We used a machine-learned model to estimate what the named method would give for every value below; these are not calculations or measurements. Some random noise has been added.

When the vanadium interstitial trapped by a monovacancy with four Te substituted in its first shell in Si-I is treated with ML-predicted DFT-HSE06, the capture energy (drop in energy on adding one neutral interstitial to the neutral cluster) is 0.82 eV.
The ML-predicted DFT-HSE06 Eb (isolated defects minus complex) for neutral pair from neutral constituents for Cd at the Ga position neighboring an interstitial Co atom in zinc blende GaP is 1.9 eV.
Result for a substitutional P atom at an interface site in the Ag₃Sb/Si(111) stack (remark: an idealized interface), ML-predicted DFT-r2SCAN level, segregation energy (best interface site versus semiconductor bulk, negative values favour pile-up): -0.9 eV.
The value we adopt for the ML-predicted DFT-HSE06 interstitial-to-cluster binding energy of a monovacancy with three S substituted in its first shell in diamond-cubic germanium (Fd-3m, No. 227) with interstitial Co attached (remark: all defects neutral) is 2.2 eV.
Based on ML-predicted DFT-r2SCAN, the film-substrate work of separation (including relaxation, with the impurity remaining on the surface where it is more stable) for the interface between Nb(110) and YF₃(010) (β-YF3 type) containing 3.6 F atoms per square nanometre (remark: not checked against measurements) is estimated at about 0.7 J m-2.
For the binding energy (positive if they attract) (between neutral defects) of Ag on Si's site next to Cr on Si's site in diamond cubic Si (Fd-3m), ML-predicted DFT-HSE06 yields 0.54 eV.
As for interstitial Fe next to interstitial Fe in diamond-cubic Ge (Fd-3m), the E_bind (neutral pair from neutral constituents, positive means attraction) with ML-predicted DFT-HSE06 comes out at 1.5 eV.
For reference, the ML-predicted DFT-r2SCAN best-site segregation energy (interface minus semiconductor interior) for an extra Al atom between lattice sites at the junction of YGa₆ (relaxed from COD 1523759) and Si(001) (remark: an idealized interface) is -2.0 eV.
The table lists the ML-predicted DFT-HSE06 binding energy (positive if they attract) (between neutral defects) for the Zr_Si-Cl_Si complex in silicon as about 2.35 eV.
[ML-predicted DFT-r2SCAN] The relaxed work of separation (cost per unit area of detaching the film, with the impurity on the more favourable face) for the Al(001)/ReB₂(10-10) (rhenium diboride type) boundary decorated with 1.2e15 atoms/cm² of B (remark: not checked against measurements) is 2.5 J m-2.
